| Formula | Space group | System | Functional | Surface energy per unit area [J/m2] |
|---|---|---|---|---|
| EuYNb2O2N4 | Pmc2_1 | (210) surface | ML-r2SCAN | 1.33 |
| KHf3Te6 | C2/m | (001) surface | ML-r2SCAN | 0.15 |